Output of a DFT surrogate for possibly hypothetical materials (not first-principles results)

[ML-r2SCAN] AcSF in P4/nmm, (001) surface, from the bulk band edges: IP = 6.5 eV
[ML-r2SCAN+rVV10] YMo6S8 in R-3, interchange of one S atom and one Y atom, charge: 0: E_f (close antisite pair) = 5.0 eV
[ML-r2SCAN] Cu8Co3 in C2/m: modulus of rigidity = 66 GPa
[ML-r2SCAN] Tb2O(SO3)2 in P4_2/ncm (remark: without LO-TO splitting): top zone-centre optical mode = 1024 cm⁻¹
[ML-r2SCAN with HSE06 band edges] Mo2O4(P2O7) in Pnma, substitutional W impurity at the Mo site (remark: further charges may be stable): (+1/0) defect level above the top of the valence band = 1.2 eV
[ML-HSE06] stannite Ag2CoSnS4: estimated E_g = 1.6 eV
[ML-r2SCAN with HSE06's shift] amorphous Nb48Lu8Te20Se24 (remark: a learned potential made the glass; this method failed a lab check): estimated Tauc gap energy E_T = 2.1 eV
[ML-r2SCAN] Mg4Ag15Sn in P4/mmm: plasma energy ħω_p = 6.9 eV